Cs₅Se₇ [C2/m] by ML-r2SCAN meta-GGA => elastic stiffness C12 10 GPa
KNaBeH4 [P63] by ML-r2SCAN meta-GGA => elastic stiffness C12 9 GPa
C₁₅H₁₆N₄O [P-1] by ML-r2SCAN+rVV10 => elastic stiffness C12 9 GPa
ZnZr₂Y [Immm] by ML-r2SCAN meta-GGA => elastic stiffness C12 49 GPa
Pt₉Pd₂Ti [P4/mmm] by ML-r2SCAN meta-GGA => elastic stiffness C12 219 GPa
LaPdZr2 [P4/mmm] by ML-r2SCAN meta-GGA => elastic stiffness C12 56 GPa
Sc₄PTeSe₂ [P2/m] by ML-r2SCAN meta-GGA => elastic stiffness C12 44 GPa
In₃Zn₃La₂ [Pmmm] by ML-r2SCAN meta-GGA => elastic stiffness C12 38 GPa
AgEuCa [Pnma] by ML-r2SCAN meta-GGA => elastic stiffness C12 22 GPa
Bi₂Zr₄LaSr [Imm2] by ML-r2SCAN meta-GGA => elastic stiffness C12 42 GPa
SrWO₆Te [P-1] by ML-r2SCAN meta-GGA => elastic stiffness C12 42 GPa
CaPtN₂O₈ [C2/m] by ML-r2SCAN meta-GGA => elastic stiffness C12 34 GPa
Bi₄Ti₃Hf₉Sb₂P₆ [R3m] by ML-r2SCAN meta-GGA => elastic stiffness C12 63 GPa
Cu₅Ac₂Si₂Te₂S₂O₂₀ [P-1] by ML-r2SCAN meta-GGA => elastic stiffness C12 45 GPa
SnFeSc₄C₂ [P-6m2] by ML-r2SCAN meta-GGA => elastic stiffness C12 62 GPa
In₅Sm₃O₁₂ [Ia-3d] by ML-r2SCAN meta-GGA => elastic stiffness C12 102 GPa
PtY₄Se₃ [Cmmm] by ML-r2SCAN meta-GGA => elastic stiffness C12 36 GPa
Al₃PtHf₃Ge₂ [P-62m] by ML-r2SCAN meta-GGA => elastic stiffness C12 122 GPa
Th₂GaPd₄O₃ [I4/mmm] by ML-r2SCAN meta-GGA => elastic stiffness C12 127 GPa
CrCuF₈ [P-1] by ML-r2SCAN+U => elastic stiffness C12 13 GPa
Sc2Rh3Ir3 [Pmmm] by ML-r2SCAN meta-GGA => elastic stiffness C12 189 GPa
Cu₄AgTi₃ [Pmmm] by ML-r2SCAN meta-GGA => elastic stiffness C12 123 GPa
Ir₈Mg₈La₃Ba₂ [I-42m] by ML-r2SCAN meta-GGA => elastic stiffness C12 58 GPa
Ca₃SiS [Pm-3m] by ML-r2SCAN meta-GGA => elastic stiffness C12 14 GPa